1. MnHgSeO6 in P-31c: ML-r2SCAN+U shear modulus 48.8 GPa
2. Hf2ScTiAs4 in #59: ML-r2SCAN meta-GGA shear modulus 70 GPa
3. Rb2Ni2H4NF9 in #187: ML-r2SCAN+U shear modulus 14.6 GPa
4. GaSnAsO6 in #102: ML-DFT-LDA shear modulus 114 GPa